These calculated values have been blurred a little, so none is exact

tetragonal SrTiO3, complex of Na replacing a Sr atom and Na substituting for Sr by approximate HSE06 (remark: sensitive to the host's soft mode; the perfect host can distort, which the reference lacks; the host may rearrange around Na_Sr–Na_Sr(0)) -> binding energy (positive if they attract) (between neutral defects) 0.57 eV